# Predictions of a model fitted to DFT for real and hypothetical materials

We ran ML-r2SCAN with hybrid band edges on amorphous Nb₀.₉Ta₀.₁O₂.₅/monolayer MoS₂ (remark: a learned potential made the glass; this method failed a lab check) and found that its electron barrier is 0.38 eV.